formula & symmetry & functional & effective mass of electrons [m_e] \\
\hline
triclinic Ba2SrPSe3F3 & P-1, No. 2 & ML-r2SCAN+rVV10 & 1.2 \\
triclinic BaNb(NiS3)2 & P-1, No. 2 & ML-r²SCAN & 1.8 \\